# Values estimated by a neural network for real and hypothetical materials (not first-principles results)

When crystalline Zr3WN4 on amorphous SiO2 is calculated with ML-r²SCAN (remark: a learned potential made the glass; this method failed a lab check), the effective work function of the metal on the dielectric is 4.26 eV.
When MoPt3 (I4/mmm, tetragonal) is calculated with ML-r²SCAN, the plasma frequency is 4.96 eV.
When the (130) facet of Cs2ZrO3 (Cmcm, orthorhombic) is calculated with ML-r²SCAN+rVV10, the VBM depth below vacuum is 3.51 eV.
When crystalline ZrC on amorphous HfSiO4 is calculated with ML-r²SCAN (remark: a learned potential made the glass; this method failed a lab check), the effective work function of the metal on the dielectric is 4.57 eV.
We ran ML-r²SCAN on the (001) facet of Cs4Mg3F10 (Cmce, orthorhombic) and found that its γ_surf is 0.29 J m-2.
When the Ta2B/AlGaN2(10-10) contact is calculated with ML-r²SCAN with HSE06 band edges (remark: this method failed a lab check), the Schottky barrier Φn is 1.49 eV.
When the (10-1) facet of Ac3AuSe2 (C2/c, monoclinic) is calculated with ML-r²SCAN, the E_vac − EF is 2.54 eV.
When FrCs3U2Br10Cl2 (I4mm, tetragonal) is calculated with ML-r²SCAN+U, the estimated energy band gap is 1.72 eV.
We ran ML-r²SCAN on the (Cr_Cd + Cd_Cr) defect complex in CdCr2Se4 (Fd-3m, cubic) (charge: 0) and found that its energy cost of swapping two nearby atoms is 1.77 eV.
We ran ML-r²SCAN on ordered V2Ga0.5Al0.5 (C2/m, monoclinic) and found that its shear modulus G is 85 GPa.
When Mg3AlV2Mo2N8 (P63/mmc) is calculated with ML-r²SCAN, the plasma frequency is 1.68 eV.
We ran ML-r²SCAN+rVV10 on Ca5Th3 (P63/mcm, hexagonal) and found that its plasma frequency is 1.71 eV.
When the (101) facet of SrGeN2 (I4/mcm, tetragonal) is calculated with ML-r²SCAN, the VBM depth below vacuum is 3.62 eV.
We ran ML-r²SCAN on Li3Cu(SO4)2·2H2O (P1, triclinic) (300 K) and found that its isotopically pure κph is 1.38 W/m·K.
When Al2Ir2Y (Immm, orthorhombic) is calculated with ML-r²SCAN, the plasma frequency is 4.93 eV.
When the (41-50) facet of ZnSn3Sb4 (R3m, rhombohedral) is calculated with ML-r²SCAN+rVV10, the E_vac − EF is 4.57 eV.
We ran ML-r²SCAN+rVV10 on monolayer HfS2 on Ni(100) and found that its unrelaxed work of separation W_sep is 1.76 J m-2.
We ran ML-r²SCAN on the (100) facet of Zr8CO2 (C2/m, monoclinic) and found that its γ_surf is 1.80 J m-2.
When Ni3In2Sn (P6/mmm, hexagonal) is calculated with ML-r²SCAN, the bulk resistivity at room temperature is 8.7 μΩ·cm.
We ran ML-r²SCAN+rVV10 on amorphous calcium niobium tungsten oxide (Ca0.75Nb0.14W0.11O1.43) (remark: a learned potential made the glass) and found that its formation energy is -3.04 eV atom⁻¹.
We ran ML-r²SCAN+rVV10 with HSE06 band edges on a Cu2ZnGeS4(110)/Cu2SnS3(010) stack and found that its VBO (film − the substrate) is -0.55 eV.
When the (001) surface of Cu2P2O7 (C2/c) (from the bulk band edges) is calculated with ML-HSE, the VBM depth below vacuum is 8.70 eV.
When Ce and Ir on each other's sites in CeIr3 (Pm-3m) (charge: 0) is calculated with ML-r²SCAN, the energy cost of swapping two nearby atoms is 3.44 eV.
When ZrW2 on ZnTe(001) is calculated with ML-r²SCAN with HSE06 band edges (remark: this method failed a lab check), the Schottky barrier Φn is 1.22 eV.
We ran ML-HSE on the (11-1) facet of Zr2W6SN12 (Cc, monoclinic) (from the bulk band edges) and found that its VBM depth below vacuum is 5.34 eV.
When the KNbO3–LaAl0.25Sc0.75O3 heterointerface, pseudomorphic on SrZrO3(001) is calculated with an ML model of a dielectric-dependent hybrid + SOC (remark: this method failed a lab check), the VBO (first layer − the second layer) is 0.34 eV.
When a-Ca-Ga-In-Se (36 at.% Ga, 14 at.% In and 12 at.% Se, balance Ca) is calculated with ML-r²SCAN+rVV10 (remark: a learned potential made the glass), the Young's modulus (Y) is 46.7 GPa.
We ran ML-HSE06 + SOC on the CdSe–Zn0.4375Mg0.5625Te heterointerface, pseudomorphic on CdTe(001) (remark: this method failed a lab check) and found that its CBO (second layer − the first layer) is 1.37 eV.
We ran ML-r²SCAN+rVV10 with HSE06 band edges on Nd on Mg's site in CaMg2Bi2 (P-3m1) (in the growth that favours it most) (remark: further charges may be stable) and found that its formation energy (EF = Eg/2) is 1.21 eV.
When C substituting for O (C_{O}) in SrMgP3O2N5 (P21/c, monoclinic) (under the most favorable growth conditions for the defect) is calculated with ML-r²SCAN with HSE06 band edges (remark: further charges may be stable), the formation energy (EF = Eg/2) is 3.80 eV.
We ran ML-r²SCAN on glassy ZnGeGaOx (Zn:Ge:Ga = 48:45:7) (remark: a learned potential made the glass) and found that its dielectric constant κ (static) is 10.5.
We ran ML-r²SCAN+rVV10 on SrGa2Se4 (I422, tetragonal) (300 K) and found that its isotopically pure κph is 2.81 W/m·K.